Surrogate-model predictions

Within ML-estimated r2SCAN+rVV10, a NiSi₂ (111) [Fm3̄m]/WS₂ (0001) [P6₃/mmc] stack (remark: this method failed a lab check: work of separation) is found to have a work of separation W_sep of 0.32 J/m^2.
an Os (0001) [P6₃/mmc]/ZnS (110) [F4̄3m] stack was studied in ML-estimated r2SCAN+rVV10 (remark: this method failed a lab check: work of separation), where its work of separation W_sep equals 1.65 J/m^2.
a MoS₂ (0001) [P6₃/mmc]/MgPdF₆ (011̄2) [R3̄] stack was studied in ML-estimated r2SCAN+rVV10, where its work of separation W_sep equals 0.28 J/m^2.
a Ti₂O (0001) [P3̄m1]/Ru₂B₃ (101̄1) [P6₃/mmc] stack was studied in ML-estimated r2SCAN+rVV10, where its work of separation W_sep equals 5.9 J/m^2.
Within ML-estimated r2SCAN+rVV10, an Al (100) [Fm3̄m]/RuS₂ (100) [Pa3̄] stack (remark: this method failed a lab check: work of separation) is found to have a work of separation W_sep of 1.79 J/m^2.
P6/mmm LaZn5(10-10) on P63/mmc WS2(0001) was studied in ML-estimated r2SCAN+rVV10 (remark: this method failed a lab check: work of separation), where its work of separation W_sep equals 1 J/m^2.
a MgAu (100) [Pm3̄m]/Bi (011̄5) [R3̄m] stack was studied in ML-estimated r2SCAN+rVV10, where its work of separation W_sep equals 1.21 J/m^2.
Within ML-estimated r2SCAN+rVV10, a Sm₂O₂Te (103) [I4/mmm]/Ag₂ZnSnS₄ (110) [I4̄2m] stack is found to have a work of separation W_sep of 0.68 J/m^2.
a MnPt (001) [P4/mmm]/Au (111) [Fm3̄m] stack was studied in ML-estimated r2SCAN+rVV10, where its work of separation W_sep equals 3.35 J/m^2.
P-62m Pd2Si(11-21) on C2/m ZnV2O6(201) was studied in ML-estimated r2SCAN+rVV10 (remark: this method failed a lab check: work of separation), where its work of separation W_sep equals 1.02 J/m^2.
Within ML-estimated r2SCAN+rVV10, an Al₂O₃ (011̄2) [R3̄c]/Sr₂Ge (100) [Pnma] stack is found to have a work of separation W_sep of 1.01 J/m^2.
a Mo (100) [Im3̄m]/Th (100) [Fm3̄m] stack was studied in ML-estimated r2SCAN+rVV10, where its work of separation W_sep equals 3.79 J/m^2.
Within ML-estimated r2SCAN+rVV10, a ScNi₂ (111) [Fd3̄m]/ZrSe₂ (0001) [P3̄m1] stack (remark: this method failed a lab check: work of separation) is found to have a work of separation W_sep of 1.88 J/m^2.
Within ML-estimated r2SCAN+rVV10, I-4 ZnAl2Te4(100) on I-42m Ag2ZnSnS4(001) is found to have a work of separation W_sep of 0.32 J/m^2.
Pm-3m SmRh(100) on Fm-3m Co2FeAl(111) was studied in ML-estimated r2SCAN+rVV10, where its work of separation W_sep equals 4.43 J/m^2.
a MoP (101̄0) [P6̄m2]/CaO₂ (001) [I4/mmm] stack was studied in ML-estimated r2SCAN+rVV10 (remark: this method failed a lab check: work of separation), where its work of separation W_sep equals 3.99 J/m^2.
a Fe₂B (001) [I4/mcm]/GeSb₂Te₄ (0001) [R3̄m] stack was studied in ML-estimated r2SCAN+rVV10 (remark: this method failed a lab check: work of separation), where its work of separation W_sep equals 2.03 J/m^2.
a LaNi₂ (111) [Fd3̄m]/RuO₂ (100) [P4₂/mnm] stack was studied in ML-estimated r2SCAN+rVV10, where its work of separation W_sep equals 3.62 J/m^2.
Within ML-estimated r2SCAN+rVV10, a Cu₃Au (100) [Pm3̄m]/NdS (100) [Fm3̄m] stack is found to have a work of separation W_sep of 1.74 J/m^2.
Within ML-estimated r2SCAN+rVV10, a Ni (100) [Fm3̄m]/ZrTe (112̄0) [P6̄m2] stack is found to have a work of separation W_sep of 2.88 J/m^2.
Within ML-estimated r2SCAN+rVV10, a HoHg (110) [Pm3̄m]/Cd (0001) [P6₃/mmc] stack is found to have a work of separation W_sep of 1.6 J/m^2.
a ZnGa₂O₄ (100) [Fd3̄m]/MgSiAs₂ (101) [I4̄2d] stack was studied in ML-estimated r2SCAN+rVV10, where its work of separation W_sep equals 1.75 J/m^2.
a VTc (110) [Pm3̄m]/FePd (101) [P4/mmm] stack was studied in ML-estimated r2SCAN+rVV10, where its work of separation W_sep equals 4.12 J/m^2.
a LaPt₂ (110) [Fd3̄m]/Mo₂GaC (101̄2) [P6₃/mmc] stack was studied in ML-estimated r2SCAN+rVV10, where its work of separation W_sep equals 2.67 J/m^2.
Within ML-estimated r2SCAN+rVV10, a Mo₃Si (110) [Pm3̄n]/La₂O₃ (0001) [P3̄m1] stack (remark: this method failed a lab check: work of separation) is found to have a work of separation W_sep of 1.83 J/m^2.
Within ML-estimated r2SCAN+rVV10, Fe (110) deposited on ZrO₂ (111) (baddeleyite structure) (remark: this method failed a lab check: a work of adhesion's change between two substrates) is found to have a work of separation W_sep of 1.51 J/m^2.
Within ML-estimated r2SCAN+rVV10, Re (0001) deposited on Li₂SiO₃ (100) (lithium metasilicate type) (remark: this method failed a lab check: a work of adhesion's change between two substrates) is found to have a work of separation W_sep of 0.53 J/m^2.
a Sr₃SiO (001) [Pnma]/SrZrO₃ (110) [Pm3̄m] stack was studied in ML-estimated r2SCAN+rVV10, where its work of separation W_sep equals 0.74 J/m^2.
Within ML-estimated r2SCAN+rVV10, Cmcm CaTi2O4(010) on Pnma SrCaGe(100) (remark: this method failed a lab check: work of separation) is found to have a work of separation W_sep of 1.35 J/m^2.
Within ML-estimated r2SCAN+rVV10, a TiO₂ (112) [I4₁/amd]/Rb₂Se₃ (010) [Cmc2₁] stack is found to have a work of separation W_sep of 0.51 J/m^2.
Within ML-estimated r2SCAN+rVV10, an Ag₂F (011̄1) [P3̄m1]/BaZrO₃ (110) [Pm3̄m] stack (remark: this method failed a lab check: work of separation) is found to have a work of separation W_sep of 1.5 J/m^2.
Fm-3m Ir2P(111) on C2/c BiO2(111) was studied in ML-estimated r2SCAN+rVV10 (remark: this method failed a lab check: work of separation), where its work of separation W_sep equals 2.65 J/m^2.